Compound & Space group & System & Method & Remark & Result \\
\hline
Mg₀.₈₇₅Cd₀.₁₂₅S/Zn₀.₃₁₂₅Cd₀.₆₈₇₅S₀.₉₃₇₅Se₀.₀₆₂₅ heterojunction, pseudomorphic on AlAs₀.₆₈₇₅P₀.₃₁₂₅(001) & - & - & ML-HSE06 + spin-orbit coupling & this method failed a lab check & valence-band edge of Cd₀.₁₂₅Mg₀.₈₇₅S above that of Zn₀.₃₁₂₅Cd₀.₆₈₇₅S₀.₉₃₇₅Se₀.₀₆₂₅ -0.87 eV \\
Mg6MnV2O9 & C2/m & - & ML-PBEsol & - & estimated electronic band gap 0.87 eV \\
Rb₅BiMo₄O₁₆ & C2/c, #15 & vacant oxygen site (Va_O) & ML-DD-RSH-CAM & further charges may be stable & (0/+) CTL above the VBM 4.98 eV \\
Rb₃PbNp₂O₉ & P3̄m1, #164 & - & ML-r²SCAN & without LO-TO splitting & highest-frequency Γ mode without LO–TO splitting 719 cm-1 \\
AgPt₂Se₃ & P3̄m1, #164 & - & ML-r2SCAN+rVV10 & - & estimated electronic band gap 0.10 eV \\
Co in hcp Co at 600 K & - & - & ML-r²SCAN & - & Gibbs free energy of grain boundary segregation -0.10 eV \\
monoclinic ditellurium pentoxide (001) covered by hexagonal dysprosium (101̄0), lattice match 3 & - & - & ML-r2SCAN+rVV10 & this method failed a lab check & work of separation W_sep 6.03 J m-2 \\
InSb₀.₁₂₅As₀.₈₇₅/In₀.₆₂₅Al₀.₃₇₅As₀.₈₁₂₅Sb₀.₁₈₇₅ heterojunction, pseudomorphic on GaSb(110) & - & - & ML-HSE06 + spin-orbit coupling & this method failed a lab check & conduction-band edge of In₀.₆₂₅Al₀.₃₇₅As₀.₈₁₂₅Sb₀.₁₈₇₅ above that of InAs₀.₈₇₅Sb₀.₁₂₅ 0.38 eV \\
amorphous Zn43Sb21Si19Ga17 oxide & - & - & ML-r²SCAN & a learned potential made the glass & zero-frequency dielectric constant 11.2 \\
HfTa₄C₅ & I4/m, #87 & - & ML-r²SCAN & - & estimated electronic band gap 0.00 eV \\
tetragonal AlInAs₂ (100) [zincblende (110)] covered by tetragonal Sr₂Nb₅O₉ (001) & - & - & ML-r2SCAN+rVV10 with HSE06 band edges & this method failed a lab check & n-type SBH 0.43 eV \\
SrSbSF₅ & Pbcm, #57 & - & ML-r²SCAN & without LO-TO splitting & highest-frequency Γ mode without LO–TO splitting 656 cm-1 \\
Ce₂AlGe₆ & C2/m, #12 & - & ML-r²SCAN & - & Drude plasma frequency 2.04 eV \\
aluminum nitride (0001) with an YCu₂ overlayer & - & - & ML-r2SCAN with HSE06 band edges & this method failed a lab check & n-type SBH 2.73 eV \\
C₁₂H₁₈N₂O₄ & P2₁, #4 & - & ML-HSE06 & - & estimated electronic band gap 5.73 eV \\
MgGa₂SiO₆ & Aem2, #39 & - & ML-r²SCAN & without LO-TO splitting & highest-frequency Γ mode without LO–TO splitting 1037 cm-1 \\